{"compound": "La₄Rh₂Au", "space_group": "I4̄2d, #122", "system": "(110) face", "method": "ML-r²SCAN", "r²SCAN adsorption energy of F [eV]": -3.0}
{"compound": "Hf", "space_group": "P6₃/mmc, #194", "system": "dilute solid solution of sulfur", "method": "ML-r²SCAN", "impurity solution energy relative to its pure element [eV]": -0.5}
{"compound": "Bi₄H₄O₂Se₂", "space_group": "P1̄, #2", "system": "one selenium and one oxygen atom with their lattice sites swapped, charge: 0", "method": "ML-r²SCAN+rVV10", "antisite pair formation energy (nearby sites) [eV]": 3.0}
{"compound": "Ti₄MgN₂", "space_group": "R3m, #160", "method": "ML-r²SCAN", "bulk resistivity at room temperature [μΩ cm]": 43}
{"compound": "BAs₃Te", "space_group": "P312, #149", "system": "neutral Te vacancy defect, tellurium chemical potential at its upper limit", "method": "ML-r²SCAN", "defect formation enthalpy ΔHf [eV]": 2.2}
{"compound": "Ti₂AlC (0001) (P6₃/mmc) on a NiSi₃P₄ (101) (I4̄2m) substrate, lattice match 3", "method": "ML-r²SCAN+rVV10", "remark": "this method failed a lab check", "W_sep [J m⁻²]": 3.9}
{"compound": "Fe₂CoSbO₇", "space_group": "Imm2, #44", "method": "ML-r²SCAN+U", "electron effective mass m* [m_0]": 10}
{"compound": "Ca₅Pb₃O₁₂", "space_group": "P6̄2m, #189", "system": "neutral Pb vacancy defect, lead chemical potential at its upper limit", "method": "ML-r²SCAN", "defect formation enthalpy ΔHf [eV]": 6.2}
{"compound": "Y₆InSe₅", "space_group": "C2/m, #12", "method": "ML-r²SCAN+rVV10", "bulk modulus B [GPa]": 77}
{"compound": "CsBi₄F₁₃", "space_group": "P4̄n2, #118", "system": "(001) face", "method": "ML-r²SCAN", "surface energy per unit area [J m⁻²]": 0.3}
{"compound": "film of Rh (111) on Ca-terminated CaSnO₃ (010)", "method": "ML-r²SCAN+rVV10", "remark": "this method failed a lab check", "W_sep [J m⁻²]": 1.2}
{"compound": "Ca3LaYZn3As6", "space_group": "Cm", "method": "ML-r²SCAN", "G-modulus [GPa]": 36}
{"compound": "AlVHgO₅", "space_group": "Imma, #74", "method": "ML-HSE06 with spin-orbit coupling where it matters, over all directions", "electron effective mass m* [m_0]": 1.5}
{"compound": "Gd₉Al₆Ga₃Sn₆Rh₄", "space_group": "R3̄m, #166", "method": "ML-r²SCAN", "enthalpy of formation [eV per atom]": -0.8}
{"compound": "arsenopyrite (FeAsS)", "system": "F substituting for S", "method": "ML-r²SCAN with HSE06 band edges", "remark": "further charges may be stable", "(0/+1) thermodynamic transition level above the valence band edge [eV]": 0.5}
{"compound": "interface of In₀.₆₈₇₅Ga₀.₃₁₂₅As with In₀.₀₆₂₅Al₀.₉₃₇₅Sb grown on GaAs(001)", "method": "ML-HSE06 with spin–orbit coupling", "remark": "this method failed a lab check", "valence band lineup (In₀.₆₈₇₅Ga₀.₃₁₂₅As measured from In₀.₀₆₂₅Al₀.₉₃₇₅Sb) [eV]": -0.5}